Surrogate-model predictions for real and hypothetical materials (not first-principles results).

| Compound | Symmetry | Functional | Average electron effective mass [m_e] |
|---|---|---|---|
| monoclinic SmAlSF4 | Pm, no. 6 | ML-r2SCAN+rVV10 | 1.0 |
| orthorhombic Ca4AuSb3 | Pnma, no. 62 | ML-DFT-r2SCAN | 0.7 |
| MnFe4W3O16 | C2 | ML-r2SCAN+U | 10 |
| Rb2La2Se3S | P3m1 | ML-r2SCAN+rVV10 | 0.7 |
| orthorhombic GdBe4TlZnS7 | Cmcm, no. 63 | ML-r2SCAN+rVV10 | 1.6 |
| monoclinic Tl2OsO2F4 | C2/m, no. 12 | ML-DFT-r2SCAN | 4 |
| Ag3Rh(PaSe4)2 | C2/m | ML-DFT-r2SCAN | 4 |
| trigonal Ba3CaU2O9 | P-3m1, no. 164 | ML-DFT-r2SCAN | 4 |
| monoclinic Cs2ThCl8 | C2/m, no. 12 | ML-r2SCAN+rVV10 | 15 |
| orthorhombic LaV6O11 | Pnna, no. 52 | ML-r2SCAN+U | 7 |
| hexagonal CaNi3O6 | P63/m, no. 176 | ML-r2SCAN+U | 2.6 |
| rhombohedral Ca2In2Te3 | R-3m, no. 166 | ML-DFT-r2SCAN | 0.4 |